Estimated by a model fitted to DFT

{"formula": "Fm-3m Pt(111) on Cmcm SrSn(010)", "xc": "estimated r2SCAN+rVV10", "work of separation [J/m²]": 2.43}
{"formula": "NbRu (110) (P4/mmm)/VNi3 (112) (I4/mmm) stack", "xc": "estimated r2SCAN+rVV10", "work of separation [J/m²]": 5.09}
{"formula": "P6/mmm ThIr5(0001) on I4/mmm Y2BiO2(001)", "xc": "estimated r2SCAN+rVV10", "work of separation [J/m²]": 3.63}
{"formula": "Ti3AlN (111) (Pm-3m)/SiO2 (101) (I-42d) stack", "xc": "estimated r2SCAN+rVV10", "remark": "this method failed a lab check: work of separation", "work of separation [J/m²]": 2.73}
{"formula": "film of Ca (001) on Hf-terminated SrHfO3 (010)", "xc": "estimated r2SCAN+rVV10", "remark": "this method failed a lab check: a work of adhesion's change between two substrates", "work of separation [J/m²]": 1.08}
{"formula": "Fm-3m NiSi2(111) on Pm-3m TlBr(100)", "xc": "estimated r2SCAN+rVV10", "remark": "this method failed a lab check: work of separation", "work of separation [J/m²]": 0.37}
{"formula": "I4/mmm In(001) on R-3m PtCoO2(0001)", "xc": "estimated r2SCAN+rVV10", "work of separation [J/m²]": 4.2}
{"formula": "YSe (100) (Fm-3m)/PrOBr (001) (P4/nmm) stack", "xc": "estimated r2SCAN+rVV10", "remark": "this method failed a lab check: work of separation", "work of separation [J/m²]": 0.65}
{"formula": "Dy (0001) (P63/mmc)/ThSiO4 (100) (I41/amd) stack", "xc": "estimated r2SCAN+rVV10", "remark": "this method failed a lab check: work of separation", "work of separation [J/m²]": 1.83}
{"formula": "CaWO4 (001) (I41/a)/CaMoO4 (101) (I41/a) stack", "xc": "estimated r2SCAN+rVV10", "work of separation [J/m²]": 0.75}
{"formula": "Pt2Si3 (0001) (P63/mmc)/K2PdCl6 (111) (Fm-3m) stack", "xc": "estimated r2SCAN+rVV10", "remark": "this method failed a lab check: work of separation", "work of separation [J/m²]": 1.21}
{"formula": "Na3As (10-10) (P63/mmc)/TcP3 (100) (Pnma) stack", "xc": "estimated r2SCAN+rVV10", "work of separation [J/m²]": 0.71}
{"formula": "R-3m TlErS2(0001) on Ibam Ba2ZnAs2(010)", "xc": "estimated r2SCAN+rVV10", "work of separation [J/m²]": 0.37}
{"formula": "PdCu3 (100) (Pm-3m)/PdHg (110) (P4/mmm) stack", "xc": "estimated r2SCAN+rVV10", "work of separation [J/m²]": 2.74}
{"formula": "TaO2 (100) (P42/mnm)/NbRu (101) (P4/mmm) stack", "xc": "estimated r2SCAN+rVV10", "work of separation [J/m²]": 2.27}
{"formula": "CuAu (001) (P4/mmm)/Y2C3 (100) (I-43d) stack", "xc": "estimated r2SCAN+rVV10", "work of separation [J/m²]": 2.59}